GdIn3O6 [P21/c] by ML-r2SCAN meta-GGA => largest atomic moment 7.0 μB
EuZn5GaIr4 intermetallic [#11] by ML-r2SCAN meta-GGA => largest atomic moment 6.9 μB
nickel vanadium oxide (Ni3V2O8) [#2] by ML-r²SCAN+U => largest atomic moment 1.69 μB
tungsten iridium oxide (WIr2O7) [#129] by ML-r²SCAN+rVV10 => largest atomic moment 0.199 μB
Co3WP6O24 [#1] by ML-r²SCAN+U => largest atomic moment 3.16 μB
potassium manganese oxide (K24Mn8O33) [#38] by ML-r2SCAN meta-GGA => largest atomic moment 1.64 μB
TmMn4Al8 intermetallic [#139] by ML-r2SCAN meta-GGA (remark: 4f moments left out) => largest atomic moment 2.79 μB
chromium platinum oxide (CrPt2O7) [#129] by ML-r²SCAN+rVV10 => largest atomic moment 1.54 μB
Sc2Ti2Mn4SbAu2S15 [Pmmm] by ML-r²SCAN+rVV10 => largest atomic moment 4.1 μB
copper zinc sulfide (CuZn2S3) [#131] by ML-r2SCAN meta-GGA => largest atomic moment 0.201 μB
iron nickel aluminum silicide (Fe4NiAlSi4) [#160] by ML-r2SCAN meta-GGA => largest atomic moment 1.27 μB
EuPb22WO48 [Cmm2] by ML-r2SCAN meta-GGA => largest atomic moment 6.3 μB